{"compound": "CaAl5Fe2Ag8Au", "space_group": "Imm2", "method": "ML-r²SCAN", "shear modulus of elasticity [GPa]": 36}
{"compound": "hexagonal SrNi₂Zn₃", "space_group": "#191", "method": "ML-r²SCAN", "shear modulus of elasticity [GPa]": 38}
{"compound": "orthorhombic LiTi₉Au₆N₅", "space_group": "#65", "method": "ML-r²SCAN+rVV10", "shear modulus of elasticity [GPa]": 75}
{"compound": "orthorhombic LaIn₃Ge₃Bi₂Ir₃", "space_group": "#51", "method": "ML-r²SCAN", "shear modulus of elasticity [GPa]": 51}
{"compound": "tetragonal Zn₅Ir₂Sn", "space_group": "#140", "method": "ML-r²SCAN", "shear modulus of elasticity [GPa]": 43}
{"compound": "Cs2UOI5", "space_group": "I4mm", "method": "ML-r²SCAN+U+rVV10", "shear modulus of elasticity [GPa]": 7}
{"compound": "monoclinic Ca₂SbFe", "space_group": "#11", "method": "ML-r²SCAN", "shear modulus of elasticity [GPa]": 25}
{"compound": "AgCd4Ru11", "space_group": "F-43m", "method": "ML-r²SCAN+rVV10", "shear modulus of elasticity [GPa]": 66}